{"formula": "Cd(0001) on Ti-ended Ti2AlN(0001) (211 MAX structure)", "xc": "ML-r2SCAN+rVV10", "remark": "this method failed a lab check", "interfacial work of separation [J m⁻²]": 2.97}
{"formula": "corundum-type Ga2O3(01−12)/Cu(001) interface", "xc": "ML-r2SCAN+rVV10", "remark": "this method failed a lab check", "interfacial work of separation [J m⁻²]": 1.52}